Estimates, from a fitted model

For each compound: ML-estimated Debye temperature [K]; ML-estimated thermal expansion coefficient [×10⁻⁶ K⁻¹]; ML-estimated shear modulus [GPa]; ML-estimated thermal conductivity [W/(m K)]
Bi$_{0.95}$Ga$_{0.05}$ 114 17.3 11.8 5.8
Ba$_{0.51}$Sr$_{0.49}$LaNiO$_4$ 369 13.3 61 3.3
Si0.3As1.7Pt [Pa-3] 349 7.8 85 8
FeCo0.05As0.95 412 14.9 78 3.4
Ba2Sr3Ni6GeAs8 260 15.4 33.2 13
EuRh$_4$Sn 244 10.5 56 13
CoGe$_2$ 397 14.5 68 33
Ba2CuMn2O2P2 309 14.3 46.7 2.2
DyMo2Si2C 413 8.2 93 15
LaSr$_{0.31}$Ba$_{0.69}$NiO$_4$ 362 13.2 59 3.2
Ti$_{0.85}$P$_{0.15}$NbZr 242 7.9 37.5 9
ZrAu2Al 165 13.9 25.9 20
B$_2$Mn$_{0.665}$Rh$_5$N$_{1.995}$ 374 8.9 89 11
LaAl$_3$Ni 391 12.9 51 24
LiAl$_{0.23}$Zn$_{0.77}$ 351 28.9 25.8 61
Mg$_2$Li$_2$SrGe$_2$ 369 19.7 33.5 2.0
TbGa2Ru3 313 9.2 70 15
Na(NiSe)$_2$ 226 25.3 19.8 4.8
LaIn$_2$ [No. 227] 217 14.7 32.1 9
YRu1.6Ge0.4 289 9.1 54 10
Pd$_{0.9}$Ru$_{0.1}$ 289 11.8 57 44
SiAuSb 219 11.1 30.5 4.3
Hf4Pd2O 184 8.8 50 2.3
BeK$_2$GeS$_4$ 275 25.8 14.4 1.8
Be$_2$SiSe$_4$ 331 10.0 33.6 6.5
CaPd2Cd2 217 16.6 25.8 79
TiAg$_2$Se$_3$ 169 14.1 15.9 0.35
HfSiRu 385 7.7 115 17
PbZnSbF 157 21.3 14.1 3.8
Li$_6$ZnCl$_8$ 334 42.1 16.9 1.3
LaCoAsSe 289 14.5 40.5 4.8
W$_3$Ge$_7$ 453 9.5 137 18